Estimates for ideal, clean interfaces

C2/c SrSiO3(11-1) on Immm K2PtS2(001) | ML-estimated r²SCAN+rVV10 | work of separation: 0.3 J/m²
Ti3AlC(110) (Pm-3m) covered by Pt5Se4(001) (P2_1/c) | ML-estimated r²SCAN+rVV10 | work of separation: 3.8 J/m²